Task: estimate the ML-r²SCAN result for a stack with a mixed oxide of aluminum (50%) and lanthanum (50%) between amorphous SiO2 and amorphous HfO2 (remark: a learned potential made the glass; this method failed a lab check; the HfO2 is largely crystalline).
Answer: threshold shift -0.351 V

Task: estimate the ML-r2SCAN, quasi-harmonic to first order result for Ag6 Si1 Zn1 (space group P-6m2).
Answer: mean linear thermal expansion at 300 K by r2SCAN 24.0 10⁻⁶/K